Estimated by a model fitted to DFT

We ran ML-r2SCAN+rVV10 on a Hf(0001)/MoN(0001) stack (remark: this method has passed no lab check, and failed one on pairs that react) and found that its work of separation is 5.4 J m-2.
When the Fm-3m Pt(111)/Pm-3m TiRu(110) interface is calculated with ML-r2SCAN+rVV10, the work of separation is 5.7 J m-2.
When a Be(0001)/TiO2-ended BaTiO3(001) stack is calculated with ML-r2SCAN+rVV10 (remark: this method failed a lab check: a work of adhesion's change between two substrates), the work of separation is 1.3 J m-2.
When the P63/mmc Pm(0001)/I-42d CuGaS2(101) interface is calculated with ML-r2SCAN+rVV10 (remark: this method failed a lab check: work of separation), the work of separation is 2.6 J m-2.
We ran ML-r2SCAN+rVV10 on the P4/mmm FePt(101)/I4/mmm Sr3Ti2O7(001) interface (remark: this method failed a lab check: work of separation) and found that its work of separation is 0.8 J m-2.
When the I4/mcm W5Si3(110)/Fd-3m LaRu2(111) interface is calculated with ML-r2SCAN+rVV10, the work of separation is 3.2 J m-2.
When the P63/mmc YSF(0001)/P-3m1 SrZn2As2(0001) interface is calculated with ML-r2SCAN+rVV10, the work of separation is 0.8 J m-2.
We ran ML-r2SCAN+rVV10 on the P63/mmc K3Sb(0001)/I-42d ZnCN2(100) interface and found that its work of separation is 1 J m-2.
When the P63/mmc Ru(10-10)/Pm-3m TbHg(100) interface is calculated with ML-r2SCAN+rVV10, the work of separation is 4.1 J m-2.
When a Ga(010)/ZrSiO4(101) stack is calculated with ML-r2SCAN+rVV10 (remark: this method failed a lab check: a work of adhesion's change between two substrates), the work of separation is 1.2 J m-2.
When the P213 RuGe(100)/I4/mmm Ca4Sb2O(001) interface is calculated with ML-r2SCAN+rVV10, the work of separation is 2.1 J m-2.
When P4/mcc NbTe4(100) on Fm-3m NdSe(100) is calculated with ML-r2SCAN+rVV10, the work of separation is 1.1 J m-2.
We ran ML-r2SCAN+rVV10 on the Pnma NiSi(001)/I4/mmm HfH2(101) interface and found that its work of separation is 2.8 J m-2.
When the Pnma IrSi(010)/Pm-3m LaZn(110) interface is calculated with ML-r2SCAN+rVV10, the work of separation is 3.1 J m-2.
When the P6222 NbGe2(10-11)/P63/mmc ScTe(10-10) interface is calculated with ML-r2SCAN+rVV10, the work of separation is 1 J m-2.
We ran ML-r2SCAN+rVV10 on P63/mmc MoTe2(0001) on R-3m TlBiTe2(0001) and found that its work of separation is 0.3 J m-2.